Surrogate-model predictions

Within estimated HSE06 hybrid DFT, a Cd–La defect pair (Cd_Al–La_Al) in sapphire (Al2O3) is found to have a binding energy (positive if they attract) (Cd_Al(+1) + La_Al(+1) → Cd_Al–La_Al(+2)) of 0.4 eV.
Within surrogate HSE06 hybrid DFT, Si diffusing interstitially in aluminum arsenide AlAs [F-43m, no. 216] (zinc-blende, q = -2) is found to have a migration barrier of 1.05 eV.
Within estimated HSE06 hybrid DFT, Y diffusing interstitially in BAs [F-43m, no. 216] (zinc-blende, q = +3) is found to have a migration barrier of 2.35 eV.
Zr diffusing interstitially in indium phosphide InP [F-43m, no. 216] (zinc-blende, q = +1) was studied in surrogate r2SCAN meta-GGA, where its migration barrier equals 1.62 eV.